All results below come from a machine-learned surrogate that estimates what the named method would give; none is a calculation or measurement. Some random noise has been added.

The ML-predicted r2SCAN value of the interfacial dopant segregation energy for a substitutional tellurium atom at the interface of FeCo2Si on Si(110) (remark: an idealized interface) is -1.5 eV.
Result for the Ir(111)/PtCoO2(11-20) (delafossite type) stack with nitrogen at a coverage of 0.28 ML between the layers (remark: this method has passed no lab check, and failed one on pairs that react), ML-predicted r2SCAN+rVV10 level, relaxed adhesion energy (work per area to split the interface, minimized over which surface keeps the impurity): about 1.69 J m⁻².
ML-predicted HSE06 | an extra niobium atom between lattice sites trapped by a single Sn2V defect in diamond-cubic Ge (No. 227) (remark: all defects neutral) | binding energy of the added interstitial | 2.62 eV
ML-predicted HSE06 predicts the neutral-interstitial binding energy for a single tantalum interstitial added to a vacancy decorated with four C on adjacent substitutional sites in diamond cubic Si (Fd-3m) to be 4.0 eV.
The energy of segregation (dopant at the optimal interface site minus dopant in the semiconductor) for the Hf3Ge2/Si(100) interface with an extra silver atom between lattice sites (remark: an idealized interface), according to ML-predicted r2SCAN, is -1.17 eV.
Method: ML-predicted HSE06; property: association energy (> 0 is attractive) for neutral defects; structure: substitutional As on the Zn site next to Au in an interstitial position in zinc-blende ZnSe; value: 1.96 eV.
If you need the E_bind for neutral pair from neutral constituents (energy cost of separating the pair) for the La_Zn-Ti_i associate in zinc oxide, ML-predicted HSE06 gives 0.0 eV.
For Pt(001) deposited over 6.8 atoms/nm² of carbon on LiCl(001) (rock salt type) (remark: this method failed a lab check: a work of adhesion's change between two substrates), the ML-predicted r2SCAN+rVV10 interfacial work of separation is 0.6 J m⁻².
